Machine-learning estimates, not calculations

## α-V3S(110) on top of tetragonal BaNb4O6(001)
ML-estimated r2SCAN+rVV10 results
work of separation (WoS): 1.93 J m⁻²

## Fm-3m TiC(100) on P4/mmm MnAl(201)
ML-estimated r2SCAN+rVV10 results
work of separation (WoS): 2.68 J m⁻²

## H-phase Ti2AlN(0001) on top of tetragonal Nb5Ge3(101)
ML-estimated r2SCAN+rVV10 results
work of separation (WoS): 4.71 J m⁻²

## Cmcm NiB(110) on F-43m GaAs(110)
ML-estimated r2SCAN+rVV10 results
remark: this method failed a lab check: work of separation
work of separation (WoS): 1.92 J m⁻²

## I-42m V3S(100) on P6/mmm YCu5(11-21)
ML-estimated r2SCAN+rVV10 results
work of separation (WoS): 2.87 J m⁻²

## face-centered cubic Al(110) on top of HfO2(010) (Pbca)
ML-estimated r2SCAN+rVV10 results
remark: this method failed a lab check: work of separation
work of separation (WoS): 1.61 J m⁻²

## cubic RuAl(100) on top of orthorhombic Ru4Si3(001)
ML-estimated r2SCAN+rVV10 results
work of separation (WoS): 4.88 J m⁻²

## tetragonal Sn(110) on top of orthorhombic Ca2Si(001)
ML-estimated r2SCAN+rVV10 results
remark: this method failed a lab check: work of separation
work of separation (WoS): 1.52 J m⁻²

## A15 Nb3Au(100) on top of cubic GaP(110)
ML-estimated r2SCAN+rVV10 results
remark: this method failed a lab check: work of separation
work of separation (WoS): 2.73 J m⁻²

## TaN(10-10) (P-6m2) on top of cubic CoSi2(110)
ML-estimated r2SCAN+rVV10 results
work of separation (WoS): 2.63 J m⁻²

## R-3m Bi3Se4(0001) on Im-3m Nb(100)
ML-estimated r2SCAN+rVV10 results
work of separation (WoS): 3.38 J m⁻²

## orthorhombic LaInO3(100) on top of B1 LiF(100)
ML-estimated r2SCAN+rVV10 results
work of separation (WoS): 0.59 J m⁻²

## I4/mcm Ir3Si(110) on P63/mmc Ta2GaC(0001)
ML-estimated r2SCAN+rVV10 results
work of separation (WoS): 6.85 J m⁻²

## tetragonal Ba2Nb5O9(001) on top of tetragonal AlInP2(001) [zincblende (100)]
ML-estimated r2SCAN+rVV10 results
remark: this method failed a lab check: work of separation
work of separation (WoS): 1.3 J m⁻²

## trigonal Sm2O2S(01-11) on top of orthorhombic AlGaN2(100) [wurtzite (11-20)]
ML-estimated r2SCAN+rVV10 results
work of separation (WoS): 1.6 J m⁻²

## Cd(0001)–CdF2(111) (fluorite type) interface
ML-estimated r2SCAN+rVV10 results
remark: this method failed a lab check: a work of adhesion's change between two substrates
interfacial cleavage energy: 0.61 J m⁻²